Machine-learning estimates for real and hypothetical materials (not calculations)

When SrCuGe2(111) surface [Cmcm] is calculated with ML-DFT (r2SCAN), the E_vac − EF is 3.61 eV.

When Cr6AlGe(210) surface [Pm-3] is calculated with ML-DFT (r2SCAN), the E_vac − EF is 4.24 eV.

We ran ML-DFT (r2SCAN) on Ca4Cu(310) surface [I4/m] and found that its E_vac − EF is 2.89 eV.

When MnFe2Ge2(100) surface [Pmma] is calculated with ML-DFT (r2SCAN), the E_vac − EF is 4.54 eV.

When YPd2Ag3(131) surface [Cmmm] is calculated with ML-DFT (r2SCAN), the E_vac − EF is 4.07 eV.

When Sr2Rh2Sn(100) surface [C2/c] is calculated with ML-DFT (r2SCAN), the E_vac − EF is 2.82 eV.

When CaIrSn(111) surface [P4/nmm] is calculated with ML-r²SCAN+rVV10, the E_vac − EF is 3.79 eV.

When the (101) surface of La2AgAu2 [Immm] is calculated with ML-DFT (r2SCAN), the E_vac − EF is 2.91 eV.